Ge₂H₈Hg₃NSb₃Se₈ (Aem2, #39) was studied in ML-r2SCAN+rVV10, where its predicted VBM–CBM gap equals 1.6 eV. Ti3Pd12Au (P4/mmm) was studied in ML-r2SCAN meta-GGA, where its predicted VBM–CBM gap equals 0.0 eV.